Estimated by a model fitted to DFT

Formula, Space group, System, Functional, Result
zinc-blende GaSb, -, Lu on Ga's site next to Si on Ga's site, ML-HSE06, "binding energy, neutral complex from neutral partners 0.06 eV"
C, Fd-3m, complex of an extra H atom between lattice sites and B substituting for C at nearest-neighbour separation, ML-HSE06, binding energy (positive if they attract) (B_C(-1) + H_i(-1) → B_C–H_i(-2)) -1.33 eV
monoclinic HfO2, -, P substituting for Hf next to one Cr atom in an interstitial position, ML-predicted HSE06, binding energy of the +1 complex 1.4 eV
HfZrO4, Pc, "Ga substituting for Zr with interstitial O as its nearest neighbour, an ordered alloy", ML-estimated HSE06, binding energy (positive if they attract) (Ga_Zr(-1) + O_i(0) → Ga_Zr–O_i(-1)) 0.42 eV
rhombohedral LaAlO3, R-3c, nearest-neighbor pair of Y in place of one Al atom and Cu in place of one Al atom, ML-predicted HSE06, binding energy (positive if they attract) (Cu_Al(-2) + Y_Al(0) → Cu_Al–Y_Al(-2)) 0.12 eV
wurtzite GaN, P63mc, nearest-neighbour pair of interstitial Cu and the O-on-N substitution, estimated HSE06, "binding energy, neutral complex from neutral partners 1.18 eV"
α-Al2O3, -, Fe on Al's site next to La on Al's site, ML-predicted HSE06, binding energy of the +2 complex 0.39 eV
wurtzite BeO, P63mc, B on Be's site next to interstitial Cl, ML-predicted HSE06, charge-conserving binding energy for B_Be(+1) + Cl_i(-1) → B_Be–Cl_i(0) 2.14 eV
α-quartz SiO2, -, beryllium replacing a silicon atom next to germanium on the silicon site, estimated HSE06, binding energy for Be_Si(-2) + Ge_Si(0) → Be_Si–Ge_Si(-2) 0.14 eV
bixbyite In2O3, -, Ba on In's site next to Mo on In's site, ML-predicted HSE06, fixed-charge binding energy for Ba_In(-1) + Mo_In(+2) → Ba_In–Mo_In(+1) 0.94 eV
diamond cubic Si, Fd-3m, interstitial Cl next to interstitial O, ML-predicted HSE06, binding energy (positive if they attract) (Cl_i(+1) + O_i(0) → Cl_i–O_i(+1)) 0.72 eV
orthorhombic Si2N2O, -, 1NN complex of substitutional I on the O site with a single F atom replacing O, surrogate HSE06, stabilization energy of the pair in F_O(+1) + I_O(+1) → F_O–I_O(+2) -0.22 eV